Estimates for ideal, clean interfaces

LaPt$_2$(110) deposited on Li$_2$Te(110)
functional: ML-estimated r²SCAN+rVV10
remark: this method failed a lab check: work of separation
interfacial work of separation: 0.98 J m-2

Hf(0001) on OsB$_2$(110) (ruthenium diboride type)
functional: ML-estimated r²SCAN+rVV10
remark: this method has passed no lab check, and failed one on pairs that react
interfacial work of separation: 5.28 J m-2

YMg(110) deposited on Zn(0001)
functional: ML-estimated r²SCAN+rVV10
interfacial work of separation: 2.01 J m-2

Sn(110) deposited on Gd$_2$BiO$_2$(101)
functional: ML-estimated r²SCAN+rVV10
interfacial work of separation: 0.79 J m-2

YB$_2$(10-10) deposited on LiGa(111)
functional: ML-estimated r²SCAN+rVV10
interfacial work of separation: 2.97 J m-2

bcc W(110) deposited on ZrB$_{12}$(110)
functional: ML-estimated r²SCAN+rVV10
interfacial work of separation: 5.52 J m-2

Nb$_5$Se$_4$(110) deposited on Ge(100)
functional: ML-estimated r²SCAN+rVV10
remark: this method failed a lab check: work of separation
interfacial work of separation: 1.03 J m-2

LaNi$_2$(100) deposited on MgCO$_3$(10-14)
functional: ML-estimated r²SCAN+rVV10
remark: this method failed a lab check: work of separation
interfacial work of separation: 0.76 J m-2

Os(0001) deposited on La$_{10}$Si$_8$O$_3$(10-10)
functional: ML-estimated r²SCAN+rVV10
interfacial work of separation: 3.48 J m-2

AlAs(110) deposited on LaAsTe(001)
functional: ML-estimated r²SCAN+rVV10
interfacial work of separation: 0.6 J m-2

DyH$_2$(110) deposited on ZnO(11-20)
functional: ML-estimated r²SCAN+rVV10
remark: this method failed a lab check: work of separation
interfacial work of separation: 1.9 J m-2

Pd(111) deposited on YB$_4$(100)
functional: ML-estimated r²SCAN+rVV10
interfacial work of separation: 3.6 J m-2

TaN(10-10) [P-62m] deposited on CuAlS$_2$(101)
functional: ML-estimated r²SCAN+rVV10
remark: this method failed a lab check: work of separation
interfacial work of separation: 2.24 J m-2

TiAl$_3$(001) deposited on Sb$_2$S$_3$(100)
functional: ML-estimated r²SCAN+rVV10
remark: this method failed a lab check: work of separation
interfacial work of separation: 2.02 J m-2

Ag(111) on LiF(110) (rock salt type)
functional: ML-estimated r²SCAN+rVV10
remark: this method failed a lab check: a work of adhesion's change between two substrates
interfacial work of separation: 0.47 J m-2

NbRh$_3$(100) deposited on HfSi(110)
functional: ML-estimated r²SCAN+rVV10
interfacial work of separation: 4.3 J m-2

La(111) on Al$_2$O$_3$(100) (β-gallia structure)
functional: ML-estimated r²SCAN+rVV10
remark: this method failed a lab check: a work of adhesion's change between two substrates
interfacial work of separation: 0.66 J m-2

CoAl(110) deposited on Li$_2$Se(110)
functional: ML-estimated r²SCAN+rVV10
remark: this method failed a lab check: work of separation
interfacial work of separation: 0.96 J m-2

Au(111) on MgWO$_4$(−111) (wolframite type)
functional: ML-estimated r²SCAN+rVV10
remark: this method failed a lab check: a work of adhesion's change between two substrates
interfacial work of separation: 0.5 J m-2

Ni$_3$Ge(111) deposited on Pd$_{13}$Te$_3$(111)
functional: ML-estimated r²SCAN+rVV10
interfacial work of separation: 3.19 J m-2

IrO$_2$(110) deposited on SnS(100)
functional: ML-estimated r²SCAN+rVV10
remark: this method failed a lab check: work of separation
interfacial work of separation: 1.47 J m-2

Mo$_3$Si(111) deposited on Au(100)
functional: ML-estimated r²SCAN+rVV10
interfacial work of separation: 3.41 J m-2

P42/mnm RuO2(110) on Pm-3m PdCu3(110)
functional: ML-estimated r²SCAN+rVV10
interfacial work of separation: 1.92 J m-2

BaO(100) deposited on Cu$_2$CdGeTe$_4$(103)
functional: ML-estimated r²SCAN+rVV10
interfacial work of separation: 0.45 J m-2